A fitted model's guesses for possibly hypothetical materials (not first-principles results).

Task: estimate the ML-r2SCAN+U result for MgPdTeO6 in P-31c.
Answer: hole mass 3.5 m_e

Q: What does ML-r2SCAN+rVV10 give for PdBiF$_3$ in P1?
A: The hole mass is 2.29 m_e.

Q: What does ML-r2SCAN+rVV10 give for ZnHgAl$_4$Se$_8$ in P$\bar{4}$?
A: The hole mass is 1.55 m_e.

Q: What does ML-r2SCAN give for NaSr$_7$Li$_7$As$_8$ in Pbam?
A: The hole mass is 0.53 m_e.

Task: estimate the ML-r2SCAN result for Y$_2$Ag$_2$Se$_3$Te in Cm.
Answer: hole mass 0.46 m_e

Task: estimate the ML-r2SCAN result for Rb3GaS3 in P21/c.
Answer: hole mass 10.6 m_e

Q: What does ML-r2SCAN+rVV10 give for Cs$_2$PbZrSe$_4$ in P2/m?
A: The hole mass is 0.42 m_e.

Q: What does ML-r2SCAN+rVV10 give for B$_7$H$_{12}$N$_2$O$_6$ in P2$_1$?
A: The hole mass is 14.6 m_e.

Q: What does ML-r2SCAN give for CsMoO2(PO4) in Fddd?
A: The hole mass is 10.4 m_e.

Task: estimate the ML-r2SCAN result for SrYZnOS$_2$ in P2$_1$/c.
Answer: hole mass 1.79 m_e

Q: What does ML-r2SCAN give for Rb3TcF8 in P63mc?
A: The hole mass is 28.1 m_e.

Task: estimate the ML-r2SCAN result for Na$_3$SnGe$_3$O$_9$F in C2/m.
Answer: hole mass 4.9 m_e

Task: estimate the ML-r2SCAN result for Pb$_3$Zr$_2$TiO$_9$ in P3m1.
Answer: hole mass 0.78 m_e

Task: estimate the ML-r2SCAN+rVV10 result for RbYGeSe3 in P21/m.
Answer: hole mass 1.02 m_e

Q: What does ML-r2SCAN+U give for CuCoNiF$_6$ in P$\bar{1}$?
A: The hole mass is 10.4 m_e.

Task: estimate the ML-r2SCAN+rVV10 result for C$_{12}$H$_{17}$NO$_7$ in C2.
Answer: hole mass 10.2 m_e

Task: estimate the ML-r2SCAN result for K$_2$PbHgF$_8$ in P2/m.
Answer: hole mass 6.5 m_e

Task: estimate the ML-r2SCAN+U result for Li4Ti5V3O16 in Cm.
Answer: hole mass 8.4 m_e

Q: What does ML-r2SCAN+rVV10 give for LiCa$_2$ICl$_4$ in P$\bar{1}$?
A: The hole mass is 2.56 m_e.

Task: estimate the ML-r2SCAN result for Ac$_4$(SrO$_4$)$_2$·3H$_2$O in Fdd2.
Answer: hole mass 3.7 m_e

Q: What does ML-r2SCAN+rVV10 give for BaGa$_2$I$_8$ in C2/m?
A: The hole mass is 1.87 m_e.

Q: What does ML-r2SCAN give for SrPrZn$_{15}$PS$_{17}$ in P2$_1$2$_1$2$_1$?
A: The hole mass is 2.09 m_e.

Task: estimate the ML-r2SCAN+rVV10 result for PdHfF$_8$ in C2/c.
Answer: hole mass 10.6 m_e

Q: What does ML-r2SCAN+rVV10 give for K$_3$Gd$_2$ScAg$_6$Cl$_{18}$ in P1?
A: The hole mass is 2.49 m_e.